Machine-learning estimates, not calculations

surrogate r2SCAN+rVV10 predicts that trigonal ZrTe2(0001) grown on fcc Pd(100) has an interface separation energy of 1.64 J/m2.